Rough figures, taken from calculations and perturbed at random.

The CBO (β-AlIn₀.₂₅Ga₀.₇₅O₃ − β-Al₀.₅Ga₁.₅O₃) that approximate dielectric-dependent hybrid+SOC assigns to the β-Ga₁.₅Al₀.₅O₃/β-AlGa₀.₇₅In₀.₂₅O₃ heterojunction on a (001) β-Al₁.₂₅Ga₀.₇₅O₃ substrate is -0.16 eV.
The short answer is that the approximate HSE06+SOC CBO (Si₀.₅₉₃₇₅Ge₀.₄₀₆₂₅ − Ge) for the Ge/Ge₀.₄₀₆₂₅Si₀.₅₉₃₇₅ heterojunction on a (001) Si₀.₂₅Ge₀.₇₅ substrate is about -0.34 eV.
The table lists the approximate HSE06+SOC CBO (GaN − In₀.₀₆₂₅Al₀.₀₆₂₅Ga₀.₈₇₅N) for the In₀.₀₆₂₅Al₀.₀₆₂₅Ga₀.₈₇₅N/GaN heterojunction on a (0001) GaN substrate as about 0.05 eV.
Note that the approximate HSE06+SOC CBO (In₀.₈₁₂₅Ga₀.₁₈₇₅As − In₀.₆₂₅Al₀.₃₇₅As₀.₄₃₇₅Sb₀.₅₆₂₅) for In0.625Al0.375As0.4375Sb0.5625/In0.8125Ga0.1875As on GaSb(001) is -0.56 eV.
The approximate HSE06+SOC data give the CBO (In₀.₇₅Ga₀.₂₅As − In₀.₉₃₇₅Al₀.₀₆₂₅As) for the Al₀.₀₆₂₅In₀.₉₃₇₅As/Ga₀.₂₅In₀.₇₅As heterojunction on a (001) GaSb substrate as -0.25 eV.
For the CBO (ZnTe − MgSe₀.₈₁₂₅Te₀.₁₈₇₅) of the MgTe₀.₁₈₇₅Se₀.₈₁₂₅/ZnTe heterojunction on a (001) CdS₀.₀₆₂₅Se₀.₉₃₇₅ substrate, approximate HSE06+SOC yields about 0.49 eV.
Here the CBO (In₀.₈₇₅Al₀.₁₂₅As − In₀.₅Ga₀.₅As) for the Ga₀.₅In₀.₅As/Al₀.₁₂₅In₀.₈₇₅As heterojunction on a (110) InP substrate is given by approximate HSE06+SOC as -0.06 eV.
Q: What is the approximate HSE06+SOC CBO (AlAs₀.₂₅P₀.₇₅ − Al₀.₉₃₇₅Ga₀.₀₆₂₅As) for the Ga₀.₀₆₂₅Al₀.₉₃₇₅As/AlP₀.₇₅As₀.₂₅ heterojunction on a (001) GaAs substrate? A: -0.3 eV.
System: the Al₀.₀₆₂₅Ga₀.₉₃₇₅As₀.₅₆₂₅Sb₀.₄₃₇₅/Al₀.₃₁₂₅Ga₀.₆₈₇₅As₀.₂₅Sb₀.₇₅ heterojunction on a (001) InP substrate; functional: approximate HSE06+SOC; CBO (Al₀.₃₁₂₅Ga₀.₆₈₇₅As₀.₂₅Sb₀.₇₅ − Al₀.₀₆₂₅Ga₀.₉₃₇₅As₀.₅₆₂₅Sb₀.₄₃₇₅): about 0.39 eV.
The table lists the approximate HSE06+SOC CBO (InSb − Zn₀.₁₈₇₅Cd₀.₀₆₂₅Mg₀.₇₅Te) for the Zn₀.₁₈₇₅Cd₀.₀₆₂₅Mg₀.₇₅Te/InSb heterojunction on a (110) InSb substrate (remark: this method failed a lab check: barrier for electrons) as about -1.34 eV.
Going by approximate HSE06+SOC, the CBO (Al₀.₅₆₂₅Ga₀.₄₃₇₅Sb − InAs₀.₉₃₇₅P₀.₀₆₂₅) for InAs0.9375P0.0625/Al0.5625Ga0.4375Sb on GaSb(110) should be 1.17 eV.
The short answer is that the approximate dielectric-dependent hybrid+SOC CBO (K₀.₅Ag₀.₅NbO₃ − PbTiO₃) for the PbTiO₃/Ag₀.₅K₀.₅NbO₃ heterojunction on a (001) SrTiO₃ substrate (remark: this method failed a lab check: barrier for electrons) is -0.1 eV.
